Surrogate-model predictions

With estimated r2SCAN+rVV10, we obtain for the YPO4(100)/CaSO4(001) interface a work of separation of 0.62 J/m². Calculations on the Pd(100)/orthorhombic CsPbBr3(010) interface with estimated r2SCAN+rVV10 (remark: this method failed a lab check: work of separation) yield a work of separation of 1.13 J/m². Calculations on P63/mmc AlTi4N3(0001) on F-43m NbRuSb(100) with estimated r2SCAN+rVV10 (remark: this method failed a lab check: work of separation) yield a work of separation of 3.44 J/m². With estimated r2SCAN+rVV10, we obtain for the Zr5Si3(10-10)/Os(0001) interface a work of separation of 5.06 J/m². Calculations on I41/amd YSi2(001) on F-43m GaN(100) with estimated r2SCAN+rVV10 (remark: this method failed a lab check: work of separation) yield a work of separation of 3.49 J/m². Calculations on the Au(100)/Zn2SnO4(010) [spinel (110)] interface with estimated r2SCAN+rVV10 (remark: this method failed a lab check: work of separation) yield a work of separation of 1.51 J/m². Calculations on the Nb3Te(111)/YOF(0001) interface with estimated r2SCAN+rVV10 (remark: this method failed a lab check: work of separation) yield a work of separation of 0.99 J/m². With estimated r2SCAN+rVV10, we obtain for the FePd(101)/Ni(100) interface a work of separation of 3.5 J/m². Calculations on P6/mmm YSi2(11-20) on C2/m Gd3BiO3(20-1) with estimated r2SCAN+rVV10 (remark: this method failed a lab check: work of separation) yield a work of separation of 1.34 J/m². Calculations on the HoTl(110)/HfSi(110) interface with estimated r2SCAN+rVV10 yield a work of separation of 2.42 J/m². With estimated r2SCAN+rVV10, we obtain for the NbSi2(10-11)/NdHg(100) interface a work of separation of 3.13 J/m². Calculations on P4/mmm FePt(001) on P63/mmc Hf(0001) with estimated r2SCAN+rVV10 yield a work of separation of 5.72 J/m². Calculations on the LiTl(110)/MoSi2(001) interface with estimated r2SCAN+rVV10 yield a work of separation of 1.67 J/m². With estimated r2SCAN+rVV10, we obtain for the NbSb2(001)/YGa2(0001) interface a work of separation of 2.4 J/m². Calculations on Pm-3m TmTl(111) on I41/amd TbVO4(110) with estimated r2SCAN+rVV10 (remark: this method failed a lab check: work of separation) yield a work of separation of 2.01 J/m². With estimated r2SCAN+rVV10, we obtain for the RuB2(100)/Cr(100) interface a work of separation of 4.31 J/m². Calculations on Pm-3m TaIr3(110) on P63/mmc InGaO3(11-20) with estimated r2SCAN+rVV10 (remark: this method failed a lab check: work of separation) yield a work of separation of 2.9 J/m². Calculations on the KO(111)/Ba2ZnN2(101) interface with estimated r2SCAN+rVV10 yield a work of separation of 0.63 J/m². Calculations on Pm-3m NiAl(110) on Cmce Ga(111) with estimated r2SCAN+rVV10 yield a work of separation of 2.17 J/m². With estimated r2SCAN+rVV10, we obtain for the NbB2(11-20)/ScPt3(111) interface a work of separation of 4.19 J/m². With estimated r2SCAN+rVV10, we obtain for the Hf2Si(001)/Mo(100) interface a work of separation of 5.52 J/m². With estimated r2SCAN+rVV10, we obtain for the CuZn(110)/Si-terminated W5Si3(110) (W5Si3 structure) interface (remark: this method has passed no lab check, and failed one on pairs that react) a work of separation of 2.53 J/m². With estimated r2SCAN+rVV10, we obtain for the cubic NbN(100)/Pd(100) interface a work of separation of 3.11 J/m². Calculations on the CoCr2O4(110)/TlBr(110) interface with estimated r2SCAN+rVV10 yield a work of separation of 0.67 J/m². Calculations on the YMg(100)/Ba2SnO4(001) interface with estimated r2SCAN+rVV10 (remark: this method failed a lab check: work of separation) yield a work of separation of 1.33 J/m². Calculations on the SrCaSi(100)/SrS(100) interface with estimated r2SCAN+rVV10 yield a work of separation of 0.68 J/m². With estimated r2SCAN+rVV10, we obtain for F-43m BeS(110) on R-3m LiCoO2(0001) a work of separation of 0.52 J/m². Calculations on the Si(100)/CuGaSe2(101) interface with estimated r2SCAN+rVV10 yield a work of separation of 1.36 J/m². Calculations on R3m GeTe(11-20) on Pnma SrZrO3(010) with estimated r2SCAN+rVV10 yield a work of separation of 0.67 J/m². With estimated r2SCAN+rVV10, we obtain for the VB(010)/KErTe2(0001) interface (remark: this method failed a lab check: work of separation) a work of separation of 0.44 J/m². With estimated r2SCAN+rVV10, we obtain for Sr(001) on YB-ended YB2(11−21) (aluminium diboride structure) (remark: this method has passed no lab check, and failed one on pairs that react) a work of separation of 1.59 J/m². With estimated r2SCAN+rVV10, we obtain for Pm-3m NiAl(110) on Pm-3m AuZn(111) a work of separation of 2.58 J/m².